crystal  theory  remark  E [GPa]
amorphous Sb19Si14P14Te53  ML-r²SCAN+rVV10  a learned potential made the glass  20.6
tungsten-cobalt-silicon glass (58 at.% W, 33 at.% Co and 9 at.% Si)  ML-r²SCAN  a learned potential made the glass; the modulus is about 15% above a fully relaxed glass's  214
germanium-tellurium-selenium glass (39 at.% Ge, 23 at.% Te and 38 at.% Se)  ML-r²SCAN+rVV10  a learned potential made the glass  22.0
magnesium-antimony-selenium glass (5 at.% Mg, 51 at.% Sb and 44 at.% Se)  ML-r²SCAN+rVV10  a learned potential made the glass  24.9
iron-silicon-carbon glass (13 at.% Fe, 29 at.% Si and 58 at.% C, 1.965 g/cm3)  ML-r²SCAN+rVV10  a learned potential made the glass  138
Zr₂₈.₁Ta₃.₃Mg₂O₆₆.₆ glass  ML-r²SCAN+rVV10  a learned potential made the glass  135
Ti₂₈.₁Al₃.₄Si₂.₄O₆₆.₁ glass  ML-r²SCAN+rVV10  a learned potential made the glass  121
amorphous Te56Ba40Ti4 oxide  ML-r²SCAN+rVV10  a learned potential made the glass  33.3